Machine-learning estimates, not calculations

{"compound": "PrPt2(110) on a RbPrSe2(10-14) substrate", "method": "estimated r²SCAN+rVV10", "remark": "this method failed a lab check: work of separation", "work of separation [J/m²]": 1.1}
{"compound": "Fm-3m Pb(100) on P-31m CdAs2O6(10-10)", "method": "estimated r²SCAN+rVV10", "remark": "this method failed a lab check: work of separation", "work of separation [J/m²]": 1}